ML-r2SCAN+rVV10 with HSE06 band edges predicts that Pt₃Sn(111) on a corundum-structured Al₂O₃(112̄0) substrate has a Φ_Bn of 3.69 eV.
ML-r2SCAN meta-GGA gives the (110) facet of Lu₂As₃N₇ (No. 113) a valence band maximum below the vacuum level of 5.23 eV.
ML-r2SCAN+rVV10 predicts that C₂₁H₁₄BrFO₂S (No. 2) (at 300 K) has a κ_lat without phonon-isotope scattering of 1.40 W m-1 K-1.
ML-r2SCAN+rVV10 predicts that the (0001) surface of La2CF2 (P-3m1) has a valence band maximum below the vacuum level of 3.72 eV.
ML-r2SCAN meta-GGA predicts that the (015) facet of TaGa₂ (No. 71) has a work function Φ of 4.42 eV.
ML-r2SCAN+rVV10 with HSE06 band edges predicts that substitutional O on the Se site in K₂TeSe₄ (No. 12) (remark: further charges may be stable) has a donor level (+/0) above E_v of 0.20 eV.
ML-r2SCAN meta-GGA predicts that the Ru(C) alloy at 550 K has a GB segregation free energy of -1.08 eV.
ML-r2SCAN meta-GGA predicts that HfW2 on diamond(111) has an interface energy per unit area of 3.25 J/m^2.
ML-r2SCAN with HSE06 band edges gives substitutional C on the O site in InSiO₃ (No. 162) (in the growth that favours it most) (remark: further charges may be stable) an energy of defect formation with the Fermi level at the gap centre of 5.49 eV.
an ML model of the study of adsorption in HSE06+D4 (starting from r2SCAN's structures) gives the (101) surface of CeRhAl (Pnma) an energy of adsorption of hydrogen from D4-corrected HSE06 of -0.72 eV.
ML-r2SCAN+rVV10 predicts that CdMgSe₂ (No. 2) (at 300 K) has a κ_lat without phonon-isotope scattering of 2.16 W m-1 K-1.
ML-HSE06 + spin-orbit coupling predicts that Al₀.₂₅Ga₀.₇₅As/Al₀.₃₁₂₅Ga₀.₆₈₇₅Sb on a (110) Ge substrate (remark: this method failed a lab check) has a ΔE_c (second layer relative to the first layer) of -0.24 eV.